compound  space group  case  method  remark  result
monoclinic Mg₁₅Te₄Se₈SO₂  P2/c, #13  Te on the S site (Te_S), in the growth that favours it most  ML-r2SCAN with HSE06 band edges  further charges may be stable  formation energy for E_F in the middle of the band gap 0.0 eV
orthorhombic ZrSnSe₄  Imm2, #44  Sb-for-Zr substitution (Sb_Zr), in the growth that favours it most  ML-r2SCAN+rVV10 with HSE06 band edges  further charges may be stable  formation energy for E_F in the middle of the band gap 0.5 eV
tetragonal Hf₃GeO₈  I4̄2m, #121  H interstitial defect (Hᵢ)  an ML model of the study of a defect (r2SCAN, against HSE06's band edges)  further charges may be stable  ΔE_f of the defect at midgap under optimal growth conditions for its formation 1.5 eV
tetragonal GeSe₂  I4̄2d, #122  H interstitial defect (Hᵢ)  an ML model of the study of a defect (r2SCAN+rVV10, against HSE06's band edges)  further charges may be stable  ΔE_f of the defect at midgap under optimal growth conditions for its formation 1.5 eV
monoclinic BiRuSe  P2₁/c, #14  I-for-Se substitution (I_Se), in the growth that favours it most  ML-r2SCAN with HSE06 band edges  further charges may be stable  formation energy for E_F in the middle of the band gap 1.6 eV
SiS2  I-42d  Al on Si's site  an ML model of the study of a defect (r2SCAN, against HSE06's band edges)  further charges may be stable  ΔE_f of the defect at midgap under optimal growth conditions for its formation 0.0 eV
triclinic NdMoO₄Br  P1̄, #2  F-for-O substitution (F_O), in the growth that favours it most  ML-r2SCAN with HSE06 band edges  further charges may be stable  formation energy for E_F in the middle of the band gap 1.1 eV
cubic Y₂O₃  Ia3̄, #206  Ag interstitial defect (Agᵢ), in the growth that favours it most  ML-r2SCAN with HSE06 band edges  further charges may be stable  formation energy for E_F in the middle of the band gap 3.2 eV
rhombohedral La₆MoS₁₂  R3̄, #148  Re-for-Mo substitution (Re_Mo), in the growth that favours it most  ML-r2SCAN with HSE06 band edges  further charges may be stable  formation energy for E_F in the middle of the band gap 0.1 eV
Ac4InAg2S6Cl3  Aea2  Ni on Ac's site, in the growth that favours it most  ML-r2SCAN+rVV10 with HSE06 band edges  further charges may be stable  formation energy for E_F in the middle of the band gap 1.6 eV
trigonal CaZnO₂  P3₁21, #152  La-for-Ca substitution (La_Ca), in the growth that favours it most  ML-r2SCAN with HSE06 band edges  further charges may be stable  formation energy for E_F in the middle of the band gap -0.6 eV
rhombohedral Cu₄Si₄As₄SeS₃  R3m, #160  H interstitial defect (Hᵢ)  an ML model of the study of a defect (r2SCAN, against HSE06's band edges)  further charges may be stable  ΔE_f of the defect at midgap under optimal growth conditions for its formation 1.6 eV
triclinic Cs₂InIrS₄  P1̄, #2  H interstitial defect (Hᵢ)  an ML model of the study of a defect (r2SCAN, against HSE06's band edges)  further charges may be stable  ΔE_f of the defect at midgap under optimal growth conditions for its formation 1.4 eV
cubic ZrOS  -  H interstitial defect (Hᵢ), in the growth that favours it most  ML-r2SCAN with HSE06 band edges  further charges may be stable  formation energy for E_F in the middle of the band gap 1.4 eV
triclinic Sb₂S₃  P1̄, #2  Cd-for-Sb substitution (Cd_Sb)  an ML model of the study of a defect (r2SCAN+rVV10, against HSE06's band edges, with one trapped carrier's self-interaction removed)  further charges may be stable  ΔE_f of the defect at midgap under optimal growth conditions for its formation 1.0 eV
trigonal BiSiTe₃  P3̄1m, #162  Rb interstitial defect (Rbᵢ), in the growth that favours it most  ML-r2SCAN+rVV10 with HSE06 band edges  further charges may be stable  formation energy for E_F in the middle of the band gap 1.8 eV
triclinic Ba₆TlSn₆As₃P₁₄  P1, #1  P on the Sn site (P_Sn), in the growth that favours it most  ML-r2SCAN with HSE06 band edges  further charges may be stable  formation energy for E_F in the middle of the band gap 0.6 eV
monoclinic RbTaO₃  C2/m, #12  Cr-for-Ta substitution (Cr_Ta), in the growth that favours it most  ML-r2SCAN with HSE06 band edges  further charges may be stable  formation energy for E_F in the middle of the band gap 1.0 eV
cubic ordered In₀.₇₅Al₀.₂₅As  P4̄3m, #215  Mg-for-Al substitution (Mg_Al), in the growth that favours it most  ML-r2SCAN+rVV10 with HSE06 band edges  further charges may be stable  formation energy for E_F in the middle of the band gap 0.3 eV
rhombohedral ScSb₃Te₆  R3̄m, #166  Sc on the Sb site (Sc_Sb), in the growth that favours it most  ML-r2SCAN+rVV10 with HSE06 band edges  further charges may be stable  formation energy for E_F in the middle of the band gap 0.1 eV
mazorite (Ba₃(PO₄)₂)  -  C-for-O substitution (C_O), in the growth that favours it most  ML-r2SCAN with HSE06 band edges  further charges may be stable  formation energy for E_F in the middle of the band gap 3.8 eV
orthorhombic RuP₂  Pnnm, #58  C-for-P substitution (C_P), in the growth that favours it most  ML-r2SCAN with HSE06 band edges  further charges may be stable  formation energy for E_F in the middle of the band gap 3.0 eV
trigonal Cs₃Sb₂Br₉  P3̄m1, #164  Al-for-Sb substitution (Al_Sb), in the growth that favours it most  ML-r2SCAN+rVV10 with HSE06 band edges  further charges may be stable  formation energy for E_F in the middle of the band gap 0.4 eV
rhombohedral LiNbO₃  R3c, #161  Ho-for-Li substitution (Ho_Li), in the growth that favours it most  ML-r2SCAN with HSE06 band edges  further charges may be stable  formation energy for E_F in the middle of the band gap -2.0 eV
monoclinic Zn₂Sn₂AsP₃  C2, #5  Al-for-Sn substitution (Al_Sn), in the growth that favours it most  ML-r2SCAN with HSE06 band edges  further charges may be stable  formation energy for E_F in the middle of the band gap 0.1 eV
orthorhombic BeF₂  Ibam, #72  Be vacancy (V_Be), in the growth that favours it most  ML-r2SCAN+rVV10 with HSE06 band edges  further charges may be stable  formation energy for E_F in the middle of the band gap 0.6 eV
tin(IV) sulfide  P-3m1  Er substituting for Sn, at the defect's most favorable μ limit  ML-r2SCAN+rVV10 with HSE06 band edges  further charges may be stable  formation energy for E_F in the middle of the band gap 1.3 eV
triclinic NbSe₂Cl₂  P1̄, #2  Ti-for-Nb substitution (Ti_Nb)  an ML model of the study of a defect (r2SCAN+rVV10, against HSE06's band edges)  further charges may be stable  ΔE_f of the defect at midgap under optimal growth conditions for its formation 0.3 eV
monoclinic NbSF₃  P2/c, #13  F vacancy (V_F), in the growth that favours it most  ML-r2SCAN+rVV10 with HSE06 band edges  further charges may be stable  formation energy for E_F in the middle of the band gap 1.0 eV
monoclinic BeZnSi₂As₄  Pc, #7  Si vacancy (V_Si), in the growth that favours it most  ML-r2SCAN+rVV10 with HSE06 band edges  further charges may be stable  formation energy for E_F in the middle of the band gap 2.0 eV
trigonal MgZnSeS  P3m1, #156  Li-for-Mg substitution (Li_Mg), in the growth that favours it most  ML-r2SCAN with HSE06 band edges  further charges may be stable  formation energy for E_F in the middle of the band gap 0.0 eV
triclinic Rb₅In₂Sb₃Te₁₀  P1̄, #2  Te vacancy (V_Te), in the growth that favours it most  ML-r2SCAN+rVV10 with HSE06 band edges  further charges may be stable  formation energy for E_F in the middle of the band gap 1.1 eV